crystal & symmetry & theory & long-wavelength Δn \\
\hline
ZrSi4C7N16 & I4122 & ML-r²SCAN shifted to the HSE06 gap & 0.186 \\
Fr₆Fe₃Te₂S₄ & P6̄2m & ML-r²SCAN+rVV10 shifted to the HSE06 gap & 0.251 \\
Th₂MoO₅ & I4/m & ML-r²SCAN shifted to the HSE06 gap & 0.37 \\
CdIr₂Se₄ & P3̄m1 & ML-r²SCAN shifted to the HSE06 gap & 0.230 \\
Fr₂Sn(NH₂)₆ & P3̄ & ML-r²SCAN shifted to the HSE06 gap & 0.0230 \\
Ba₃CaIrO₆ & R3̄c & ML-r²SCAN shifted to the HSE06 gap & 0.197 \\
Ba₂CoTeO₆ & C2/m & ML-r²SCAN+U shifted to the HSE06 gap & 0.0144 \\
KLi2Zn2H7 & Pnma & ML-r²SCAN shifted to the HSE06 gap & 0.0251 \\
Rb2SnCl2F4 & C2/m & ML-r²SCAN+rVV10 shifted to the HSE06 gap & 0.076 \\
Na₃Ac₂BiS₆ & C2/m & ML-r²SCAN+rVV10 shifted to the HSE06 gap & 0.122 \\
AcLa₇Mo₈O₃₂F₈ & P1 & ML-r²SCAN shifted to the HSE06 gap+SOC & 0.042 \\
Te₆H₈N₂O₆ & P4̄ & ML-r²SCAN+rVV10 shifted to the HSE06 gap & 0.104 \\